Estimated by a model fitted to DFT

| formula | space group | case | method | result |
|---|---|---|---|---|
| 2H-tungsten disulfide | - | $\mathrm{Ti_{W}}$-$\mathrm{Y_{W}}$ pair | surrogate DFT-HSE06 | association energy for ($\mathrm{Ti_{W}}$–$\mathrm{Y_{W}}$)[-1] formed from $\mathrm{Ti_{W}}$[0] + $\mathrm{Y_{W}}$[-1] (isolated defects minus complex) 0.44 eV |
| sinoite (disilicon dinitride oxide) | - | $\mathrm{Si_{N}}$-$\mathrm{V_{N}}$ pair | ML-DFT-HSE06 | association energy for ($\mathrm{Si_{N}}$–$\mathrm{V_{N}}$)[-1] formed from $\mathrm{Si_{N}}$[-1] + $\mathrm{V_{N}}$[0] (isolated defects minus complex) 1.07 eV |
| wurtzite BeO | P63mc | Li on Be's site next to interstitial Na | surrogate DFT-HSE06 | association energy for neutral pair from neutral constituents (isolated defects minus complex) 8.82 eV |
| monoclinic hafnia | P2$_{1}$/c, no. 14 | $\mathrm{Br_{O}}$-$\mathrm{W_{Hf}}$ pair | ML-DFT-HSE06 | association energy for neutral pair from neutral constituents (isolated defects minus complex) 1.37 eV |